About these data: all values are estimated by a machine-learned model of the named method and are neither calculated nor measured. Some random noise has been added.

Going by ML-estimated r2SCAN+rVV10, the relaxed work of separation (impurity left on the energetically preferred surface) for Cd(0001) in contact with HfC(001) (rock salt structure) across an interface containing 1.3e15 atoms/cm² of carbon (remark: this method has passed no lab check, and failed one on pairs that react) should be 1.0 J/m².
Within the ML-estimated HSE06 approximation, the pairing energy (positive if bound) for neutral defects for Si-site Cu next to an interstitial Mn atom in zinc blende SiGe (atomically ordered alloy) takes the value 2.1 eV.
Entry for a vacancy of N next to Na on Si's site in beta-Si3N4 (P63/m): ML-estimated HSE06 binding energy (positive if they attract) (between neutral defects) = 6.0 eV.
At the ML-estimated HSE06 level, the pair binding energy for neutral defects (> 0 is attractive) for Ni in an interstitial position neighboring Cu at a substitutional site in silicon is 1.81 eV.
Method: ML-estimated HSE06; property: pairing energy (energy cost of separating the pair) for neutral pair from neutral constituents; structure: Te on Ge's site next to interstitial Co in diamond-cubic Ge (Fd-3m); value: about 0.61 eV.
Q: What is the ML-estimated r²SCAN segregation energy (final minus initial energy as the dopant leaves the semiconductor interior for the best interface site) for a single zirconium interstitial at the interface of ScIr2 on SiGe(110) (remark: an idealized interface)? A: about -2.5 eV.
At the ML-estimated r²SCAN level, the segregation energy per atom (most stable interface position minus a position inside the semiconductor) for interstitial nitrogen at the junction of BaGe6 and Si(110) (remark: an idealized interface) is about -1.5 eV.
Method: ML-estimated HSE06; property: Eb (neutral defects, positive if bound); structure: Pd at an interstitial site paired with N incorporated on the O sublattice (Pd_{i}–N_{O}) in alpha-aluminum(III) oxide (R-3c, No. 167); value: about 4.7 eV.
